compound	space group	method	interband ε2 (3 eV)
monoclinic Au4Sn2Te5	C2/m, no. 12	ML-r²SCAN+rVV10	14.6